{"compound": "calcium tin oxide Ca₄Sn₂O", "space_group": "P2₁/m", "method": "ML-DFT (r2SCAN)", "plasma energy [eV]": 1.59}
{"compound": "Sc-Ir-Au compound Sc₅Ir₄Au", "space_group": "P4/mmm", "method": "ML-DFT (r2SCAN)", "plasma energy [eV]": 4.05}
{"compound": "scandium copper silicide Sc₂CuSi₂", "space_group": "P4mm", "method": "ML-DFT (r2SCAN)", "plasma energy [eV]": 3.22}
{"compound": "PuFe2SiGe", "space_group": "P-3m1", "method": "ML-DFT (r2SCAN)", "plasma energy [eV]": 2.05}
{"compound": "yttrium magnesium gallium telluride YMgGaTe", "space_group": "Pmmm", "method": "ML-r2SCAN+rVV10", "plasma energy [eV]": 4.69}
{"compound": "La-Ni-In compound La₁₂Ni₆In", "space_group": "Im3̄", "method": "ML-DFT (r2SCAN)", "plasma energy [eV]": 2.02}
{"compound": "Ba2AgAu4Ge3", "space_group": "P-4m2", "method": "ML-DFT (r2SCAN)", "plasma energy [eV]": 3.93}
{"compound": "barium gallium bromide Ba₄GaBr₃", "space_group": "P2/c", "method": "ML-r2SCAN+rVV10", "plasma energy [eV]": 0.74}
{"compound": "silver palladium rhodium sulfide Ag₂Pd₄₈RhS₂₅", "space_group": "P4̄", "method": "ML-DFT (r2SCAN)", "plasma energy [eV]": 1.64}
{"compound": "Ta-In compound Ta₃In", "space_group": "Cmcm", "method": "ML-DFT (r2SCAN)", "plasma energy [eV]": 3.05}
{"compound": "In-Ga-Al compound InGa₄Al", "space_group": "Pm", "method": "ML-DFT (r2SCAN)", "plasma energy [eV]": 8.68}
{"compound": "Ag₆Ni₃Y₂Na₃Ge₉", "space_group": "Cm", "method": "ML-DFT (r2SCAN)", "plasma energy [eV]": 3.68}